crystal & space group & theory & remark & result \\
\hline
β-(AlxGa1−x)2O3 (x = 0.75)/β-Al0.25In0.25Ga1.5O3, (−201) orientation, at the in-plane lattice constant of β-Al1.25Ga0.75O3 & - & an ML model of a dielectric-dependent hybrid+SOC & this method failed a lab check & electron barrier from the first layer into the second -1.27 eV \\
Sr3Cu2Tc3O10 & P-1 & ML-r2SCAN, quasi-harmonic to first order & - & mean linear thermal expansion at 300 K by r2SCAN 7.9 10⁻⁶/K \\